Machine-learning estimates, not calculations

Compound, System, Method, Energy gain upon Si_O(+6) + v_Hf(-4) → Si_O–v_Hf(+2) [eV]
monoclinic HfO2, single Si atom replacing O next to a vacant Hf site, ML-HSE06, 8.07